Estimates, from a fitted model

Table. ML-estimated electron affinity [electronvolts].
CsRhBr4 is 3.66
KGd2Ag3Te5 is 3.64
Zn1.67Sn0.33N2 is 3.89
NaRb2As is 1.52
Co0.81Mn0.19O is 2.27
BaLa2Se4 is 2.54
Pb2AsBiSe5 is 4.61
Zn1.29Ge0.71N2 is 3.82